These calculated values have been blurred a little, so none is exact.

Using approximate r2SCAN meta-GGA, we find that the migration barrier (in all three dimensions) for V_B-mediated Mg_B diffusion in zinc-blende AsB (charge state -4) (remark: The guest and the vacancy have formal charges of one sign, so they may repel, and be kept together only by the definition; The r2SCAN search in 216 sites also met a path whose top is at only about 3.3 eV; The program warned of excitonic_instability at the lowest form or on the highest hop, so an electronic state may not be the lowest; At the highest saddle the closed shell isn't the lowest electronic state; In r2SCAN a state with 2 unpaired electrons is lower at the lowest form or the saddle, and no path was calculated in it) is about 4.11 eV.
For migration of the Au interstitial in rhombohedral LiO3Ta (charge state +1) (remark: The r2SCAN search in 80 sites also met a path whose top is at only about 1.3 eV), the approximate r2SCAN meta-GGA migration barrier (within the (0 0 1) plane) is 1.4 eV.
The migration barrier (in all three dimensions) for Ga migration by the interstitial mechanism in SiC (F-43m, 3C, charge +3), according to approximate HSE06 hybrid DFT, is about 2.99 eV.
The migration barrier (along [0 1 0]) obtained with approximate HSE06 hybrid DFT for V_O-mediated S_O diffusion in β-Ga2O3 (charge state +2) is 2.00 eV.
Checked the approximate r2SCAN meta-GGA migration barrier (in all three dimensions) for La migration by the vacancy mechanism in Sc2O3 (Ia-3, bixbyite, on Sc's site, paired with a vacancy of Sc, charge -3) and got 3.01 eV.
Checked the approximate HSE06 hybrid DFT migration barrier (within the (0 0 1) plane) for Mg migration by the vacancy mechanism in GaN (P63mc, wurtzite, on Ga's site, paired with a vacancy of Ga, charge -4) (remark: The guest and the vacancy have formal charges of one sign, so they may repel, and be kept together only by the definition) and got about 2.2 eV.
Our approximate r2SCAN meta-GGA estimate of the migration barrier (within the (0 0 1) plane) for migration of the Zn interstitial in bulk 2H-Se2W (charge state 0) is about 1.15 eV.
When migration of the Fe interstitial in β-N4Si3 (charge state 0, unpaired electrons: 2) is treated with approximate r2SCAN meta-GGA, the migration barrier (along [0 0 1]) is 0.54 eV.
